Surrogate-model predictions

Formula & Symmetry & Case & Theory & Remark & Result \\
\hline
wurtzite GaN & - & pair made of an interstitial chlorine atom and a molybdenum dopant on a gallium site & ML-predicted HSE06 hybrid DFT & shallow levels aren't counted & transition level above valence band (+3/+2) 0.65 eV \\
baddeleyite (ZrO$_{2}$) & - & pair made of an yttrium dopant on a zirconium site and a molybdenum dopant on a zirconium site & ML-HSE06 hybrid DFT & shallow levels aren't counted & transition level above valence band (+1/0) 2.93 eV \\
bixbyite In2O3 & Ia-3 & P on In's site next to Zr on In's site & ML-estimated HSE06 hybrid DFT & shallow levels aren't counted & transition level above valence band (+3/+1) 2.24 eV \\
zinc-blende GaAs & F-43m & Mg on Ga's site next to Na on Ga's site & ML-HSE06 hybrid DFT & shallow levels aren't counted & transition level above valence band (0/-1) 0.15 eV \\
bixbyite Y$_{2}$O$_{3}$ & - & pair made of an interstitial nickel atom and a zirconium dopant on an yttrium site & ML-estimated HSE06 hybrid DFT & shallow levels aren't counted & transition level above valence band (+1/0) 4.92 eV \\
3C-SiC & F$\bar{4}$3m & pair made of a chlorine dopant on a carbon site and an arsenic dopant on a carbon site & estimated HSE06 hybrid DFT & shallow levels aren't counted & transition level above valence band (+4/+3) 0.92 eV \\
wurtzite AlN & P6$_{3}$mc & pair made of interstitial nitrogen and a gallium dopant on a nitrogen site & ML-predicted HSE06 hybrid DFT & shallow levels aren't counted & transition level above valence band (0/-1) 3.48 eV \\
zinc-blende ZnSe & - & pair made of a silicon dopant on a zinc site and an indium dopant on a zinc site & ML-estimated HSE06 hybrid DFT & shallow levels aren't counted & transition level above valence band (+3/+1) 1.59 eV \\
cubic Sc$_{2}$O$_{3}$ & Ia$\bar{3}$ & pair made of an interstitial manganese atom and antisite scandium on the oxygen sublattice & ML-estimated HSE06 hybrid DFT & shallow levels aren't counted & transition level above valence band (+7/+5) 1.74 eV \\
monoclinic HfO$_{2}$ & P2$_{1}$/c & pair made of a nickel dopant on a hafnium site and a nitrogen dopant on an oxygen site & surrogate HSE06 hybrid DFT & shallow levels aren't counted & transition level above valence band (-1/-3) 2.65 eV \\
anatase TiO2 & I41/amd & Cu on Ti's site next to Mg on Ti's site & estimated HSE06 hybrid DFT & shallow levels aren't counted & transition level above valence band (-3/-4) 2.05 eV \\
2H-MoS$_{2}$ & - & pair made of a niobium dopant on a molybdenum site and a carbon dopant on a molybdenum site & surrogate HSE06 hybrid DFT & shallow levels aren't counted & transition level above valence band (-1/-2) 0.83 eV \\